Estimated by a model fitted to DFT

According to ML-r2SCAN+rVV10, the Nb3B4(001) (Immm)/PaIr3(100) (Pm-3m) interface has a work of separation (WoS) of 5.15 J/m2.